Task: estimate the ML-r2SCAN meta-GGA result for Ti3Pt2Si3 [#63].
Answer: elastic stiffness constant C66 91.7 GPa

Q: What does ML-r2SCAN meta-GGA give for La2Rh2Ga [#64]?
A: The elastic stiffness constant C66 is 8.5 GPa.

Task: estimate the ML-r2SCAN meta-GGA result for PdFZn2 [#123].
Answer: elastic stiffness constant C66 38.6 GPa

Task: estimate the ML-r2SCAN meta-GGA result for Y2MnGa3 [Pmm2].
Answer: elastic stiffness constant C66 66.5 GPa

Q: What does ML-r2SCAN meta-GGA give for MgAu4 [#87]?
A: The elastic stiffness constant C66 is 34.9 GPa.

Task: estimate the ML-r2SCAN meta-GGA result for Co2RhSb3 [#123].
Answer: elastic stiffness constant C66 65.8 GPa

Task: estimate the ML-r²SCAN+U result for SrCr(PO4)2 [#12].
Answer: elastic stiffness constant C66 55.8 GPa

Task: estimate the ML-r²SCAN+U result for CuFePO4 [#36].
Answer: elastic stiffness constant C66 30.1 GPa

Task: estimate the ML-r²SCAN+rVV10 result for La4AsTe2Se [P2/m].
Answer: elastic stiffness constant C66 36.9 GPa

Task: estimate the ML-r²SCAN+rVV10 result for Sr2Mg2P3 [#20].
Answer: elastic stiffness constant C66 36.2 GPa

Task: estimate the ML-r2SCAN meta-GGA result for Ti3Al2 [I4/mmm].
Answer: elastic stiffness constant C66 81.7 GPa

Q: What does ML-r²SCAN+rVV10 give for BaNiP2 [Cmcm]?
A: The elastic stiffness constant C66 is 45.5 GPa.

Q: What does ML-r²SCAN+U give for Na2MnSnP6O18 [#12]?
A: The elastic stiffness constant C66 is 29.1 GPa.

Q: What does ML-r2SCAN meta-GGA give for La5Sc2Al18Ag2Pt4 [Pmm2]?
A: The elastic stiffness constant C66 is 66.8 GPa.

Task: estimate the ML-r²SCAN+rVV10 result for Pd2SbF8 [#12].
Answer: elastic stiffness constant C66 7.3 GPa

Task: estimate the ML-r2SCAN meta-GGA result for Ti3Mn2RuLi3 [Amm2].
Answer: elastic stiffness constant C66 48.9 GPa